Estimated by a model fitted to DFT

Compound	Method	Work of separation W_sep [J/m²]
Pm-3m KMgF3(100) on Fm-3m YN(100)	ML-r2SCAN+rVV10	0.69